Learned estimates of DFT results (not calculations).

ML-r2SCAN meta-GGA run on VMo4Ir5 (P4/mmm) finished: normalized volume derivative of the magnetic moment, (V/M)(dM/dV) = 8.17
ML-r2SCAN meta-GGA run on PdRu₂Ga₂B (P4/mmm) finished: 633 nm reflectance = 45.3 %